Surrogate-model predictions

tetragonal Pd4Se(110)/tetragonal Zr3Ge(100) interface | ML-estimated r2SCAN+rVV10 | interface separation energy: 4.78 J m-2
cubic AlP(110)/pyrochlore Gd2Sn2O7(110) interface | ML-estimated r2SCAN+rVV10 | interface separation energy: 1.2 J m-2